Estimates for ideal, clean interfaces

ML-predicted r2SCAN+rVV10 run on ZrCoBi(100)/Zn2SnO4(001) [spinel (100)] junction finished: ideal work of separation = 2 J m⁻²
ML-predicted r2SCAN+rVV10 run on Pa(101)/MgTe(10-10) junction (remark: this method failed a lab check: work of separation) finished: ideal work of separation = 1.2 J m⁻²
ML-predicted r2SCAN+rVV10 run on KYS2(0001)/OsAl2(110) junction finished: ideal work of separation = 0.4 J m⁻²
ML-predicted r2SCAN+rVV10 run on Sr(001) on MoN-terminated MoN(11−20) (remark: this method has passed no lab check, and failed one on pairs that react) finished: ideal work of separation = 1.8 J m⁻²
ML-predicted r2SCAN+rVV10 run on Ta2Si(112)/Th3N4(0001) junction (remark: this method failed a lab check: work of separation) finished: ideal work of separation = 2.4 J m⁻²
ML-predicted r2SCAN+rVV10 run on TiSe(10-10)/tetragonal BaTiO3(110) junction (remark: this method failed a lab check: work of separation) finished: ideal work of separation = 1.3 J m⁻²
ML-predicted r2SCAN+rVV10 run on In(110)/ScSe(100) junction finished: ideal work of separation = 0.9 J m⁻²
ML-predicted r2SCAN+rVV10 run on hexagonal Co(10-10)/SrO(100) junction (remark: this method failed a lab check: work of separation) finished: ideal work of separation = 0.8 J m⁻²
ML-predicted r2SCAN+rVV10 run on Pnma Ir3Si4(100) on I41/amd TiO2(112) (remark: this method failed a lab check: work of separation) finished: ideal work of separation = 1.4 J m⁻²
ML-predicted r2SCAN+rVV10 run on AuZn(100)/K3Sb(10-10) junction (remark: this method failed a lab check: work of separation) finished: ideal work of separation = 0.9 J m⁻²
ML-predicted r2SCAN+rVV10 run on Cmce P(010) on 4H SiC(10-10) finished: ideal work of separation = 1.4 J m⁻²
ML-predicted r2SCAN+rVV10 run on Tc(10-11)/B13C2(0001) junction finished: ideal work of separation = 5.2 J m⁻²